At the ML-r²SCAN level, La4PdGe3 [Pmm2, No. 25] shows a plasma frequency of 2.26 eV.
According to ML-r²SCAN, LaRh5Ge2 [Immm, No. 71] has a plasma frequency of 3.73 eV.
According to ML-r²SCAN, Sr2PtO3Si4 [P-4m2] has a plasma frequency of 4.03 eV.
At the ML-r²SCAN level, Ir4Al [I4/m, No. 87] shows a plasma frequency of 3.82 eV.
At the ML-r²SCAN level, Hf4Al11Si [P2/m, No. 10] shows an intraband plasma energy at the r2SCAN level of 4.04 eV.
According to ML-r²SCAN, Hf3RhB [Cmcm] has a plasma frequency of 3.05 eV.
At the ML-r²SCAN level, Mg10ZnAg2Au7 [P2/m] shows a plasma frequency of 7.27 eV.
According to ML-r²SCAN, Ti4Al6FeC [P4/mmm, No. 123] has a plasma frequency of 2.35 eV.
At the ML-r²SCAN level, CuPu4S8 [F-43m, No. 216] shows a plasma frequency of 0.79 eV.
At the ML-r²SCAN level, Zr3Rh3Al [Fm-3m, No. 225] shows a plasma frequency of 2.93 eV.
According to ML-r²SCAN, Mg3Ir2As2 [Pbcm] has a plasma frequency of 2.40 eV.
At the ML-r²SCAN level, Ba8IrRu3 [C222, No. 21] shows a plasma frequency of 1.86 eV.